Estimated by a model fitted to DFT

| compound | theory | work per unit area to separate the interface into two free surfaces [J/m2] |
|---|---|---|
| D0a Cu3Al(100) on top of hexagonal Tb(10-11) | ML-predicted r²SCAN+rVV10 | 2.58 |
| tetragonal AlInP2(112) [zincblende (110)] on top of rhombohedral RbTbSe2(10-11) | ML-predicted r²SCAN+rVV10 | 0.41 |